Surrogate-model predictions

compound & symmetry & system & method & result \\
\hline
4H-SiC & P63mc & Ge on Si's site next to interstitial H & ML-predicted HSE & E$_{bind}$ ($\mathrm{Ge_{Si}}^{0}$ + $\mathrm{H_{i}}^{-}$ -> ($\mathrm{Ge_{Si}}$–$\mathrm{H_{i}}$)$^{-}$, energy released on pairing) -0.02 eV \\
2H-WSe$_{2}$ & - & carbon–carbon complex (CSe–CSe) & surrogate HSE & E$_{bind}$ (neutral defects, energy released on pairing) 1.04 eV \\
m-HfO$_{2}$ & - & nickel–sulfur complex ($\mathrm{Ni_{i}}$–$\mathrm{S_{O}}$) & ML-predicted HSE & E$_{bind}$ ($\mathrm{S_{O}}^{4+}$ + $\mathrm{Ni_{i}}^{2+}$ -> ($\mathrm{S_{O}}$–$\mathrm{Ni_{i}}$)$^{6+}$, energy released on pairing) -1.19 eV \\
periclase (MgO) & - & nickel–fluorine complex ($\mathrm{Ni_{i}}$–$\mathrm{F_{O}}$) & ML-predicted HSE & E$_{bind}$ ($\mathrm{F_{O}}^{+}$ + $\mathrm{Ni_{i}}^{0}$ + e⁻ -> ($\mathrm{F_{O}}$–$\mathrm{Ni_{i}}$)$^{0}$, energy released on pairing) 0.63 eV \\
wurtzite ZnO & - & silicon–iodine complex (SiO–IO) & estimated HSE & E$_{bind}$ ($\mathrm{I_{O}}^{+}$ + $\mathrm{Si_{O}}^{+}$ -> ($\mathrm{I_{O}}$–$\mathrm{Si_{O}}$)$^{2+}$, energy released on pairing) 0.4 eV \\
α-Ge & - & defect pair of a vanadium substitutional and an arsenic substitutional & ML-predicted HSE & E$_{bind}$ ($\mathrm{As_{Ge}}^{+}$ + $\mathrm{vanadium_{Ge}}^{-}$ -> ($\mathrm{As_{Ge}}$–$\mathrm{vanadium_{Ge}}$)$^{0}$, energy released on pairing) 0.74 eV \\
HfZrO4 & Pc & Cu on Hf's site next to a vacancy of O, an ordered alloy & surrogate HSE & E$_{bind}$ ($\mathrm{Cu_{Hf}}^{3-}$ + $\mathrm{Va_{O}}^{-}$ -> ($\mathrm{Cu_{Hf}}$–$\mathrm{Va_{O}}$)$^{4-}$, energy released on pairing) 0.66 eV \\
cubic ZnSe & - & beryllium–carbon complex ($\mathrm{Be_{i}}$–$\mathrm{C_{Se}}$) & surrogate HSE & E$_{bind}$ ($\mathrm{C_{Se}}^{2-}$ + $\mathrm{Be_{i}}^{2+}$ -> ($\mathrm{C_{Se}}$–$\mathrm{Be_{i}}$)$^{0}$, energy released on pairing) 2.74 eV \\
monoclinic ZrO2 & P21/c & In on Zr's site next to interstitial F & ML-predicted HSE & E$_{bind}$ ($\mathrm{In_{Zr}}^{-}$ + $\mathrm{F_{i}}^{-}$ -> ($\mathrm{In_{Zr}}$–$\mathrm{F_{i}}$)$^{2-}$, energy released on pairing) -0.02 eV \\
beta-Si$_{3}$N$_{4}$ & - & tin–boron complex (SnSi–BSi) & estimated HSE & E$_{bind}$ ($\mathrm{B_{Si}}^{-}$ + $\mathrm{Sn_{Si}}^{2-}$ -> ($\mathrm{B_{Si}}$–$\mathrm{Sn_{Si}}$)$^{3-}$, energy released on pairing) -0.59 eV \\
beta-Ga2O3 & C2/m & Ca on Ga's site next to interstitial vanadium (V, which isn't a vacancy) & estimated HSE & E$_{bind}$ ($\mathrm{Ca_{Ga}}^{-}$ + $\mathrm{vanadium_{i}}^{+}$ -> ($\mathrm{Ca_{Ga}}$–$\mathrm{vanadium_{i}}$)$^{0}$, energy released on pairing) 0.68 eV \\
alpha-Al$_{2}$O$_{3}$ & - & defect pair of a vanadium interstitial defect and yttrium replacing aluminum & surrogate HSE & E$_{bind}$ ($\mathrm{Y_{Al}}^{0}$ + $\mathrm{vanadium_{i}}^{3+}$ -> ($\mathrm{Y_{Al}}$–$\mathrm{vanadium_{i}}$)$^{3+}$, energy released on pairing) 0.28 eV \\
diamond cubic Si & Fd-3m & interstitial Cu next to interstitial Ni & estimated HSE & E$_{bind}$ (n-type limit, E$_{F}$ = E$_{c}$, energy released on pairing) 0.18 eV \\
bixbyite In$_{2}$O$_{3}$ & Ia$\bar{3}$, cubic & oxygen–niobium complex ($\mathrm{O_{i}}$–$\mathrm{Nb_{In}}$) & ML-predicted HSE & E$_{bind}$ ($\mathrm{Nb_{In}}^{2+}$ + $\mathrm{O_{i}}^{2-}$ -> ($\mathrm{Nb_{In}}$–$\mathrm{O_{i}}$)$^{0}$, energy released on pairing) 2.31 eV \\
zinc-blende Si$_{0.5}$Ge$_{0.5}$ & - & oxygen–sulfur complex ($\mathrm{O_{i}}$–$\mathrm{S_{Ge}}$), compositionally ordered alloy & ML-predicted HSE & E$_{bind}$ (n-type limit, E$_{F}$ = E$_{c}$, energy released on pairing) 0.71 eV \\
cubic InP & F$\bar{4}$3m, cubic & defect pair of a vanadium interstitial defect and a hydrogen interstitial defect & ML-estimated HSE & E$_{bind}$ (p-type limit, E$_{F}$ = E$_{v}$, energy released on pairing) -0.53 eV \\
anatase (TiO$_{2}$) & - & lutetium–fluorine complex (LuTi–FO) & ML-predicted HSE & E$_{bind}$ (Fermi level at the host's own trapped hole's level, energy released on pairing) -0.2 eV \\
h-BN & P6$_{3}$/mmc, hexagonal & tin–oxygen complex (SnB–ON) & estimated HSE & E$_{bind}$ ($\mathrm{O_{N}}^{+}$ + $\mathrm{Sn_{B}}^{-}$ -> ($\mathrm{O_{N}}$–$\mathrm{Sn_{B}}$)$^{0}$, energy released on pairing) 3.28 eV \\
α-BeO & - & potassium–lanthanum complex ($\mathrm{K_{i}}$–$\mathrm{La_{Be}}$) & estimated HSE & E$_{bind}$ ($\mathrm{La_{Be}}^{-}$ + $\mathrm{K_{i}}^{-}$ -> ($\mathrm{La_{Be}}$–$\mathrm{K_{i}}$)$^{2-}$, energy released on pairing) 1.17 eV \\
wurtzite AlN & P63mc & Ti on Al's site next to interstitial H & ML-predicted HSE & E$_{bind}$ (E$_{F}$ = E$_{v}$ + E$_{g}$/2, energy released on pairing) 0.56 eV \\
rhombohedral LaAlO$_{3}$ & R$\bar{3}$c, rhombohedral & molybdenum–calcium complex (MoLa–CaLa) & ML-estimated HSE & E$_{bind}$ ($\mathrm{Ca_{La}}^{-}$ + $\mathrm{Mo_{La}}^{0}$ -> ($\mathrm{Ca_{La}}$–$\mathrm{Mo_{La}}$)$^{-}$, energy released on pairing) 0.05 eV \\
hexagonal GaN & - & fluorine–hafnium complex ($\mathrm{F_{i}}$–$\mathrm{Hf_{Ga}}$) & surrogate HSE & E$_{bind}$ (neutral defects, energy released on pairing) 3.55 eV \\
cubic CeO$_{2}$ & - & vacancy–phosphorus complex (VCe–PCe) & estimated HSE & E$_{bind}$ (neutral defects, energy released on pairing) 2.76 eV \\
ZrSiO4 & I41/amd & Nb on Zr's site next to Y on Si's site & estimated HSE & E$_{bind}$ (p-type limit, E$_{F}$ = E$_{v}$, energy released on pairing) 0.02 eV \\
2H-MoS2 & P63/mmc & Te on S's site next to Zr on Mo's site & ML-estimated HSE & E$_{bind}$ ($\mathrm{Te_{S}}^{0}$ + $\mathrm{Zr_{Mo}}^{2-}$ + h⁺ -> ($\mathrm{Te_{S}}$–$\mathrm{Zr_{Mo}}$)$^{-}$, energy released on pairing) 0.48 eV \\
2H-WS$_{2}$ & P6$_{3}$/mmc, hexagonal & sodium–indium complex (NaW–InW) & estimated HSE & E$_{bind}$ (neutral defects, energy released on pairing) 0.69 eV \\
rutile SnO$_{2}$ & P4$_{2}$/mnm, tetragonal & nitrogen–magnesium complex (NO–MgSn) & surrogate HSE & E$_{bind}$ ($\mathrm{Mg_{Sn}}^{+}$ + $\mathrm{N_{O}}^{0}$ -> ($\mathrm{Mg_{Sn}}$–$\mathrm{N_{O}}$)$^{+}$, energy released on pairing) 3.16 eV \\
InGaZnO$_{4}$ & P2/m, monoclinic & sulfur–bromine complex (SO–BrO), compositionally ordered alloy & ML-predicted HSE & E$_{bind}$ ($\mathrm{Br_{O}}^{+}$ + $\mathrm{S_{O}}^{4+}$ -> ($\mathrm{Br_{O}}$–$\mathrm{S_{O}}$)$^{5+}$, energy released on pairing) -0.82 eV \\
HfSiO$_{4}$ & I4$_{1}$/amd, tetragonal & potassium–indium complex ($\mathrm{K_{i}}$–$\mathrm{In_{Si}}$) & estimated HSE & E$_{bind}$ ($\mathrm{In_{Si}}^{-}$ + $\mathrm{K_{i}}^{-}$ -> ($\mathrm{In_{Si}}$–$\mathrm{K_{i}}$)$^{2-}$, energy released on pairing) 0.59 eV \\
C & Fd$\bar{3}$m, cubic & cobalt–nitrogen complex ($\mathrm{Co_{i}}$–$\mathrm{N_{C}}$) & estimated HSE & E$_{bind}$ (E$_{F}$ = E$_{v}$ + E$_{g}$/2, energy released on pairing) 0.75 eV \\